{"compound": "Al1 Sn2 Y5", "space_group": "I4/mcm", "method": "ML-DFT-r2SCAN", "resistivity ρ at 300 K [uOhm cm]": 123}
{"compound": "P2 Te1 Y3", "space_group": "P-3m1", "method": "ML-PBEsol with spin–orbit coupling", "resistivity ρ at 300 K [uOhm cm]": 19}